formula & symmetry & method & ε_s \\
\hline
Mn(IO₃)₂ & P2₁ & ML-r2SCAN & 9.4 \\
La₆Ti₂ZnFeS₁₄ & R3m & ML-r2SCAN and r2SCAN+rVV10 & 23.0 \\
Ta2Zn3MoPb2O13 & P-1 & ML-r2SCAN and r2SCAN+rVV10 & 33.2 \\
MgV₂Se₆ & C2/c & ML-r2SCAN & 14.0 \\
BaGa₂B₂O₇ & R32 & ML-r2SCAN & 8.0 \\
Mo₂O₅(TeO₃) & P1̄ & ML-r2SCAN & 23.0 \\
CaSb₂O₄ & Pbcm & ML-r2SCAN & 11.4 \\
Ag₂Be₂Mo₃Se₁₂ & P1 & ML-HSE06 & 9.4 \\
vaterite CaCO₃ (Cc model) & - & ML-r2SCAN & 8.4 \\
BaFe3(NO4)3 & Imma & ML-r2SCAN+U and HSE06 & 9.9 \\
chalcocyanite (CuSO₄) & - & ML-r2SCAN and HSE06 & 7.7 \\
Ti₃Be₂Se₈ & P4₁22 & ML-r2SCAN and r2SCAN+rVV10 & 33.9 \\
CaMg3Sn6Se16 & Amm2 & ML-HSE06 & 13.3 \\
Ba₃LaPbCrO₈ & P1 & ML-r2SCAN+U and HSE06 & 25.0 \\
ZrSnSiO6 & Pmna & ML-r2SCAN and r2SCAN+rVV10 & 14.7 \\
ordered K₀.₅Na₀.₅BiTe₂ & R3̄m & ML-r2SCAN+rVV10 and PBEsol+U & 36.4 \\